Machine-learning estimates, not calculations

{"formula": "NiGe (101) [Pnma] on a LiPd (10-10) [P-6m2] substrate", "xc": "ML-r²SCAN+rVV10", "work of separation [J m-2]": 3.02}
{"formula": "AlGaAs2 (100) [P-4m2] [zincblende (110)] on an AgAlTe2 (101) [I-42d] substrate", "xc": "ML-r²SCAN+rVV10", "work of separation [J m-2]": 0.71}
{"formula": "Al (001)/zinc blende-type BN (110)", "xc": "ML-r²SCAN+rVV10", "remark": "this method failed its lab check", "work of separation [J m-2]": 1.18}
{"formula": "TaN (10-11) [P-6m2] on an In (110) [I4/mmm] substrate", "xc": "ML-r²SCAN+rVV10", "work of separation [J m-2]": 2.76}